{"compound": "Cs3RbTl4I8", "space_group": "R-3m", "system": "at 300 K", "method": "ML-r2SCAN meta-GGA", "median heat-carrier lifetime [ps]": 5.4}
{"compound": "orthorhombic BaCuTa2O7", "space_group": "Ama2, #40", "system": "at a temperature of 300 K", "method": "ML-r2SCAN meta-GGA", "median heat-carrier lifetime [ps]": 9.8}
{"compound": "monoclinic Gd3OCSe2", "space_group": "Pm, #6", "system": "at a temperature of 300 K", "method": "ML-r2SCAN meta-GGA", "median heat-carrier lifetime [ps]": 13.1}
{"compound": "NiTe2PS", "space_group": "P21/c", "system": "at 300 K", "method": "ML-r2SCAN+rVV10", "median heat-carrier lifetime [ps]": 23.0}
{"compound": "orthorhombic NaH2F3", "space_group": "Pnma, #62", "system": "at a temperature of 300 K", "method": "ML-r2SCAN+U", "median heat-carrier lifetime [ps]": 2.01}
{"compound": "monoclinic lanthanum orthovanadate", "space_group": "P2/c, #13", "system": "at a temperature of 300 K", "method": "ML-r2SCAN meta-GGA", "median heat-carrier lifetime [ps]": 5.3}
{"compound": "tetragonal Rb2KPdF6", "space_group": "I4/m, #87", "system": "at a temperature of 300 K", "method": "ML-r2SCAN meta-GGA", "median heat-carrier lifetime [ps]": 2.47}
{"compound": "monoclinic Cu2MgGeSe4", "space_group": "Pc, #7", "system": "at a temperature of 300 K", "method": "ML-r2SCAN meta-GGA", "median heat-carrier lifetime [ps]": 53}
{"compound": "triclinic C12H16N2O5S", "space_group": "P-1, #2", "system": "at a temperature of 300 K", "method": "ML-r2SCAN+rVV10", "median heat-carrier lifetime [ps]": 3.98}
{"compound": "BaSrCuO3", "space_group": "C2/m", "system": "at 300 K", "method": "ML-r2SCAN meta-GGA", "median heat-carrier lifetime [ps]": 11.4}
{"compound": "tetragonal Ga3BSb3As", "space_group": "P4_2/m, #84", "system": "at a temperature of 300 K", "method": "ML-r2SCAN meta-GGA", "median heat-carrier lifetime [ps]": 92}
{"compound": "monoclinic MgTi6FeP2O16", "space_group": "Pm, #6", "system": "at a temperature of 300 K", "method": "ML-r2SCAN+U", "median heat-carrier lifetime [ps]": 8.1}
{"compound": "monoclinic TlCr3S5", "space_group": "C2/m, #12", "system": "at a temperature of 300 K", "method": "ML-r2SCAN+rVV10", "median heat-carrier lifetime [ps]": 3.97}
{"compound": "monoclinic Na2ZnGeO4", "space_group": "Pc, #7", "system": "at a temperature of 300 K", "method": "ML-r2SCAN meta-GGA", "median heat-carrier lifetime [ps]": 16.1}
{"compound": "orthorhombic K4BaP2S8", "space_group": "Ibam, #72", "system": "at a temperature of 300 K", "method": "ML-r2SCAN+rVV10", "median heat-carrier lifetime [ps]": 3.63}
{"compound": "triclinic KAu(SO4)2", "space_group": "P-1, #2", "system": "at a temperature of 300 K", "method": "ML-r2SCAN meta-GGA", "median heat-carrier lifetime [ps]": 2.62}
{"compound": "YPbIrO6", "space_group": "P212121", "system": "at 300 K", "method": "ML-r2SCAN+U", "median heat-carrier lifetime [ps]": 11.0}
{"compound": "monoclinic rubidium barium orthophosphate", "space_group": "Pm, #6", "system": "at a temperature of 300 K", "method": "ML-r2SCAN meta-GGA", "median heat-carrier lifetime [ps]": 3.94}
{"compound": "monoclinic HfCrO4", "space_group": "P2/c, #13", "system": "at a temperature of 300 K", "method": "ML-r2SCAN+U", "median heat-carrier lifetime [ps]": 7.2}
{"compound": "Zn2MnO3F", "space_group": "P4/nmm", "system": "at 300 K", "method": "ML-r2SCAN+U", "median heat-carrier lifetime [ps]": 6.3}
{"compound": "orthorhombic GeTa2O7", "space_group": "Pnnm, #58", "system": "at a temperature of 300 K", "method": "ML-r2SCAN+U", "median heat-carrier lifetime [ps]": 11.9}
{"compound": "monoclinic PtCr2O8", "space_group": "C2/m, #12", "system": "at a temperature of 300 K", "method": "ML-r2SCAN+rVV10", "median heat-carrier lifetime [ps]": 6.9}
{"compound": "tetragonal SrCrAs2Se6S", "space_group": "I-42m, #121", "system": "at a temperature of 300 K", "method": "ML-r2SCAN+rVV10", "median heat-carrier lifetime [ps]": 3.87}
{"compound": "rhombohedral LiSmTe2", "space_group": "R-3m, #166", "system": "at a temperature of 300 K", "method": "ML-r2SCAN+rVV10", "median heat-carrier lifetime [ps]": 6.5}